## (031) orthorhombic Lu₂La₂O₅ surface in Imma
ML-r2SCAN+rVV10 results
surface energy: 1.21 J/m²

## fcc Pt (111)/cubic BaS (100) interface
ML-r2SCAN+rVV10 with HSE06 band edges results
remark: this method failed a lab check
electron barrier: 1.05 eV